Estimates, from a fitted model

# ML-estimated room-temperature thermal conductivity [W/(cm K)]; ML-estimated atomic volume [Å³]; ML-estimated formation enthalpy [eV atom⁻¹]; ML-estimated melting point [kelvins]; ML-estimated Debye temperature θ_D [kelvins]
FeGe3 = 0.069 15.57 -0.04 980 381
Pd2FeO4 = 0.061 11.32 -1.01 1370 367
GeNiSe3 = 0.0368 21.7 -0.38 1076 208
MnRb3BSb2S7 = 0.0072 27.0 -0.89 888 182
Al2CoSe4 = 0.0333 23.0 -0.87 1493 252
AlCu2P = 0.403 13.95 -0.32 1131 349
Sc0.94Al0.06N = 0.133 11.18 -2.11 2948 836
HfMo2S4 = 0.0259 18.05 -1.13 1707 330
Eu4H2O7 = 0.0378 12.59 -2.91 1701 357
SnCoGa = 0.218 16.60 -0.20 1054 347
Ca1.008Zr0.3Mg0.984Mn0.003Fe0.005C2O5.7 (space group R-3) = 0.051 11.11 -2.46 1349 540
K3SmAs2O8 = 0.0175 16.02 -2.34 1476 341
SbSe3Tl3 = 0.00318 29.5 -0.35 624 107
bromine monofluoride (BrF) = 0.0132 21.9 -0.58 250 144
Al5MgLaO10 = 0.0404 10.48 -3.51 1943 686
PbNa8O6 = 0.0350 13.68 -1.52 1230 405